amorphous (B2O3)0.703(Ta2O5)0.099(ZrO2)0.162(PbO)0.036 by ML-r²SCAN (remark: a learned potential made the glass) => total dielectric constant (electronic + ionic) 6.28